Compound, Symmetry, Functional, Total (electronic + ionic) dielectric constant
Ag2Na2IrO4, C2/m, ML-r²SCAN and HSE06, 9